Output of a DFT surrogate for possibly hypothetical materials

* GeS4TlY (space group #4): ML-r²SCAN+rVV10 and r²SCAN hole effective mass including the polaron correction 1.65 mₑ
* BrNRa2 (space group #166): ML-r²SCAN+rVV10 and r²SCAN hole effective mass including the polaron correction 4.5 mₑ